Machine-learning estimates, not calculations

With ML-HSE06 hybrid DFT, we obtain for a beryllium substitutional on hafnium adjacent to a tantalum substitutional on hafnium (Be_Hf–Ta_Hf) in ferroelectric orthorhombic HfO2 (remark: shallow levels aren't counted) a double acceptor level (1-/2-) above E_v of 5.1 eV.
Calculations on a tantalum substitutional on gallium adjacent to a tellurium substitutional on phosphorus (Ta_Ga–Te_P) in cubic GaP with ML-HSE06 hybrid DFT (remark: shallow levels aren't counted) yield a double donor level (2+/1+) above E_v of 0.69 eV.
Calculations on a lutetium substitutional on gallium adjacent to fluorine in an interstitial position (Lu_Ga–F_i) in wurtzite GaN (P6_3mc) with ML-HSE06 hybrid DFT (remark: shallow levels aren't counted) yield a donor level (1+/0) above E_v of 0.58 eV.
Calculations on an iron substitutional on aluminum adjacent to iron in an interstitial position (Fe_Al–Fe_i) in wurtzite AlN (P6_3mc) with ML-predicted HSE06 hybrid DFT (remark: shallow levels aren't counted) yield a double donor level (2+/1+) above E_v of 1.04 eV.
Calculations on Fe on Al's site next to Hf on Al's site in alpha-Al2O3 (R-3c) with estimated HSE06 hybrid DFT (remark: shallow levels aren't counted) yield a double donor level (2+/1+) above E_v of 0.69 eV.
With ML-predicted HSE06 hybrid DFT, we obtain for an antimony substitutional on lanthanum adjacent to lithium in an interstitial position (Sb_La–Li_i) in rhombohedral LaAlO3 (remark: shallow levels aren't counted) a transition level (1+/1-) above E_v of 4.37 eV.
Calculations on a hafnium substitutional on lanthanum adjacent to a tungsten substitutional on lanthanum (Hf_La–W_La) in A-type La2O3 with surrogate HSE06 hybrid DFT (remark: shallow levels aren't counted) yield a double acceptor level (1-/2-) above E_v of 4.69 eV.
Calculations on an oxygen vacancy adjacent to carbon in an interstitial position (V_O–C_i) in monoclinic ZrO2 with surrogate HSE06 hybrid DFT (remark: shallow levels aren't counted) yield a double acceptor level (1-/2-) above E_v of 4.86 eV.
Calculations on a boron substitutional on hafnium adjacent to a gallium substitutional on hafnium (B_Hf–Ga_Hf) in ordered Hf0.5Zr0.5O2 (Pc) (an ordered alloy) with ML-HSE06 hybrid DFT (remark: shallow levels aren't counted) yield a donor level (1+/0) above E_v of 0.76 eV.
Calculations on a vanadium substitutional on germanium adjacent to iron in an interstitial position in zinc-blende Si0.5Ge0.5 (an ordered alloy) with ML-HSE06 hybrid DFT (remark: shallow levels aren't counted) yield an acceptor level (0/1-) above E_v of 0.97 eV.
With ML-HSE06 hybrid DFT, we obtain for vanadium (V, which isn't a vacancy) on Ge's site next to interstitial F in diamond-cubic Ge (Fd-3m) (remark: shallow levels aren't counted) a transition level (0/2-) above E_v of 0.74 eV.
Calculations on a titanium substitutional on gallium adjacent to a gallium vacancy (Ti_Ga–V_Ga) in zinc-blende GaAs (F-43m) with surrogate HSE06 hybrid DFT (remark: shallow levels aren't counted) yield a triple acceptor level (2-/3-) above E_v of 1.33 eV.
Calculations on a magnesium substitutional on carbon adjacent to a silicon-on-carbon antisite defect (Mg_C–Si_C) in 3C-SiC (F-43m) with surrogate HSE06 hybrid DFT (remark: shallow levels aren't counted) yield a double donor level (2+/1+) above E_v of 0.69 eV.
Calculations on Al on In's site next to Ca on Ga's site in InGaZnO4 (P2/m) (an ordered alloy) with estimated HSE06 hybrid DFT (remark: shallow levels aren't counted) yield a donor level (1+/0) above E_v of 0.28 eV.
Calculations on a molybdenum substitutional on silicon adjacent to a rhenium substitutional on zirconium (Mo_Si–Re_Zr) in ZrSiO4 (I4_1/amd) with ML-HSE06 hybrid DFT (remark: shallow levels aren't counted) yield a double acceptor level (1-/2-) above E_v of 5.65 eV.
Calculations on a fluorine substitutional on oxygen adjacent to a sodium substitutional on silicon (F_O–Na_Si) in low quartz (SiO2) with ML-predicted HSE06 hybrid DFT (remark: shallow levels aren't counted) yield a double acceptor level (1-/2-) above E_v of 3.61 eV.
With ML-HSE06 hybrid DFT, we obtain for Zr on In's site next to interstitial Ni in bixbyite In2O3 (Ia-3) (remark: shallow levels aren't counted) a double donor level (2+/1+) above E_v of 1.97 eV.
With surrogate HSE06 hybrid DFT, we obtain for a calcium substitutional on scandium adjacent to a scandium vacancy (Ca_Sc–V_Sc) in cubic Sc2O3 (remark: shallow levels aren't counted) a donor level (1+/0) above E_v of 0.9 eV.
Calculations on an iron substitutional on zinc adjacent to a sulfur vacancy (Fe_Zn–V_S) in zinc-blende ZnS with estimated HSE06 hybrid DFT (remark: shallow levels aren't counted) yield an acceptor level (0/1-) above E_v of 2.81 eV.
Calculations on W on Sn's site next to a vacancy of Sn in rutile SnO2 (P42/mnm) with ML-estimated HSE06 hybrid DFT (remark: shallow levels aren't counted) yield a double acceptor level (1-/2-) above E_v of 2.16 eV.
With estimated HSE06 hybrid DFT, we obtain for La on W's site next to interstitial N in 2H-WS2 (P63/mmc) (remark: shallow levels aren't counted) an acceptor level (0/1-) above E_v of 0.7 eV.
Calculations on a carbon substitutional on sulfur adjacent to a strontium substitutional on molybdenum (C_S–Sr_Mo) in 2H-MoS2 with surrogate HSE06 hybrid DFT (remark: shallow levels aren't counted) yield an acceptor level (0/1-) above E_v of 0.65 eV.
With estimated HSE06 hybrid DFT, we obtain for a manganese substitutional on gallium adjacent to lithium in an interstitial position (Mn_Ga–Li_i) in β-Ga2O3 (C2/m) (remark: shallow levels aren't counted) a double donor level (2+/1+) above E_v of 1.26 eV.
With ML-HSE06 hybrid DFT, we obtain for an iron substitutional on aluminum adjacent to an aluminum vacancy (Fe_Al–V_Al) in zinc-blende AlAs (F-43m) (remark: shallow levels aren't counted) a double acceptor level (1-/2-) above E_v of 1.12 eV.